Estimated by a model fitted to DFT

I4/mcm Mo5Si3(110) on Immm Li2PdO2(001) | surrogate r2SCAN+rVV10 (remark: this method failed a lab check: work of separation) | separation work 1.3 J m⁻²
Ti(0001) grown on Ca2SnO4(010) | surrogate r2SCAN+rVV10 (remark: this method failed a lab check: work of separation) | separation work 4.7 J m⁻²
FeNi(101) grown on hexagonal GaN(10-10) | surrogate r2SCAN+rVV10 (remark: this method failed a lab check: work of separation) | separation work 2.43 J m⁻²
NiSi2(111) grown on Ir(100) | surrogate r2SCAN+rVV10 | separation work 4.69 J m⁻²